The following values are all machine-learning estimates of the named functional's results, rather than calculations or measurements. Some random noise has been added.

Question: For Hf at an interstitial site in the first coordination shell of substitutional Se on the O site in Ga2O3, what is the pair dissociation energy (energy needed to split the neutral pair into isolated neutral defects) in estimated HSE06? Answer: -0.37 eV.
Modelling substitutional Al on the W site as a nearest neighbour of a single Sr atom replacing W in bulk 2H-WS2 (remark: all defects neutral) with estimated HSE06, one finds that the pairwise binding energy is 1.0 eV.
Result for a single Cl atom replacing O directly beside C substituting for O in TiO2 (I41/amd), estimated HSE06 level, binding energy (energy released when two neutral defects form a neutral pair): 2.7 eV.
With estimated HSE06, the binding energy (separated minus paired, all defects neutral) for the O_i defect next to the Fe_Si substitutional defect in 4H-SiC is about 1.6 eV.
Based on estimated HSE06, the pairwise binding energy for interstitial Mn and a single Zn interstitial on neighbouring sites in zinc-blende GaP (remark: all defects neutral) is estimated at 1.24 eV.
In estimated HSE06, the pairwise binding energy associated with a defect pair in BN (F-43m) with the Ta_B substitutional defect next to a single B vacancy (remark: all defects neutral) is 6.02 eV.
Density functional theory with estimated HSE06 puts the pairwise binding energy for Bi on the O sublattice adjacent to Ca at a site normally held by Sn in SnO2 (P42/mnm) (remark: all defects neutral) at 3.5 eV.
Our estimated HSE06 estimate of the binding energy for the nearest-neighbour pair of a single Mn atom replacing In and one Ca atom in place of a host Ga atom in InGaAs2 (remark: all defects neutral) is 0.6 eV.
Here the binding energy (separated minus paired, all defects neutral) for an interstitial C atom directly beside an extra Zn atom between lattice sites in bulk 2H-WS2 is given by estimated HSE06 as 1.4 eV.
The predicted defect-pair binding energy (all species neutral, positive for attraction) for Se at a site normally held by O and the Cr_i defect on neighbouring sites in CeO2 (Fm-3m), using estimated HSE06, is about 0.4 eV.
